{"formula": "H15C21N4O2F5", "sg": "P-1", "xc": "ML-r2SCAN+rVV10", "electron effective mass [electron masses]": 8.6}
{"formula": "La2NBrH2", "sg": "C2/m", "xc": "ML-r2SCAN+rVV10", "electron effective mass [electron masses]": 1.13}
{"formula": "Sr2YbMoO6", "sg": "P1", "xc": "ML-r2SCAN+U", "electron effective mass [electron masses]": 9.0}
{"formula": "Cs2HfTe3", "sg": "Cmcm", "xc": "ML-r2SCAN+rVV10", "electron effective mass [electron masses]": 0.58}
{"formula": "K2CaYbSb2", "sg": "P-4m2", "xc": "ML-r2SCAN+rVV10", "electron effective mass [electron masses]": 0.65}
{"formula": "In7LaSe6S6", "sg": "P21/m", "xc": "ML-r2SCAN+rVV10", "electron effective mass [electron masses]": 0.229}
{"formula": "KAuUSe3", "sg": "P3m1", "xc": "ML-r2SCAN+rVV10", "electron effective mass [electron masses]": 5.6}
{"formula": "AlGa11O18", "sg": "P3", "xc": "ML-r2SCAN meta-GGA", "electron effective mass [electron masses]": 0.28}
{"formula": "IrOsSiP7", "sg": "Pc", "xc": "ML-r2SCAN+rVV10", "electron effective mass [electron masses]": 0.62}
{"formula": "Ga2RbKCl8", "sg": "R-3", "xc": "ML-r2SCAN+rVV10", "electron effective mass [electron masses]": 0.56}
{"formula": "C7H5N3OS", "sg": "C2/c", "xc": "ML-r2SCAN meta-GGA", "electron effective mass [electron masses]": 5.0}
{"formula": "CoSr4SbO8", "sg": "Cmmm", "xc": "ML-r2SCAN+rVV10", "electron effective mass [electron masses]": 17.3}
{"formula": "ZnSiGaNS3", "sg": "P1", "xc": "ML-r2SCAN+rVV10", "electron effective mass [electron masses]": 0.39}
{"formula": "Si3As4", "sg": "I-43d", "xc": "ML-r2SCAN meta-GGA", "electron effective mass [electron masses]": 0.34}
{"formula": "LuSrNa3H8", "sg": "I-4", "xc": "ML-r2SCAN meta-GGA", "electron effective mass [electron masses]": 0.88}
{"formula": "ZnSiSb2", "sg": "I-42d", "xc": "ML-r2SCAN+rVV10", "electron effective mass [electron masses]": 0.30}
{"formula": "Cu3AlO9P2", "sg": "P21/c", "xc": "ML-r2SCAN+U", "electron effective mass [electron masses]": 13.1}
{"formula": "SnCeCs2Se4", "sg": "P2/m", "xc": "ML-r2SCAN+rVV10", "electron effective mass [electron masses]": 21.5}
{"formula": "Ga2VBO6", "sg": "C2/c", "xc": "ML-r2SCAN+U", "electron effective mass [electron masses]": 20.3}
{"formula": "VAlCd2N4", "sg": "I-4", "xc": "ML-HSE06 with spin-orbit coupling where it matters, over all directions", "electron effective mass [electron masses]": 0.65}
{"formula": "RbBBr4", "sg": "P21/c", "xc": "ML-r2SCAN+rVV10", "electron effective mass [electron masses]": 1.10}
{"formula": "AgH15C18S2O10F7", "sg": "P-1", "xc": "ML-r2SCAN+rVV10", "electron effective mass [electron masses]": 12.4}
{"formula": "Cu2Cs2TeS", "sg": "Pmmn", "xc": "ML-r2SCAN meta-GGA", "electron effective mass [electron masses]": 0.48}
{"formula": "CuAs2O6", "sg": "C2/c", "xc": "ML-r2SCAN meta-GGA", "electron effective mass [electron masses]": 6.2}